Surrogate-model predictions

* cubic FeRh (111)/bcc Na (110): estimated r2SCAN+rVV10 work of separation 1.73 J/m²
* cubic ScPtSb (100)/anti-Ruddlesden-Popper Ca4P2O (001): estimated r2SCAN+rVV10 work of separation 1.58 J/m²
* orthorhombic V3B4 (001)/hexagonal YCuO2 (11-20): estimated r2SCAN+rVV10 (remark: this method failed a lab check: work of separation) work of separation 2.44 J/m²
* B2 HoRh (110)/trigonal CaZn2As2 (10-11): estimated r2SCAN+rVV10 (remark: this method failed a lab check: work of separation) work of separation 1.69 J/m²
* cubic ScAl3 (110)/trigonal Ag2F (01-11): estimated r2SCAN+rVV10 work of separation 2.61 J/m²
* 413 MAX phase AlTi4N3 (0001)/cubic Fe (111): estimated r2SCAN+rVV10 work of separation 4.49 J/m²
* bcc Nb (110)/orthorhombic Ag2BaSnS4 (001): estimated r2SCAN+rVV10 (remark: this method failed a lab check: work of separation) work of separation 2.73 J/m²
* P-3m1 BaMg2As2(10-11) on F-43m LuNiSb(100): estimated r2SCAN+rVV10 work of separation 1.17 J/m²